Q: What does ML-r2SCAN meta-GGA give for Cu4Ti3 [R-3, #148]?
A: The R at λ = 550 nm is 52 %.

Task: estimate the ML-r2SCAN meta-GGA result for Sr2MgTl3Cu4Pt2 [Pmm2, #25].
Answer: σ_abs/V for a small spherical nanoparticle in water at λ = 400–700 nm 24 μm²/μm³

Task: estimate the ML-r2SCAN meta-GGA result for KGe3As3 [Pmc21, #26].
Answer: universal anisotropy index (5G_V/GR + KV/KR − 6) 2.2

Task: estimate the ML-r2SCAN + SOC result for NC4SbO2 [P21/c, #14].
Answer: r²SCAN bandgap including SOC 2.1 eV